* C (P63/mmc), dilute Ga solute: ML-r2SCAN+rVV10 impurity solution energy relative to its pure element 6.91 eV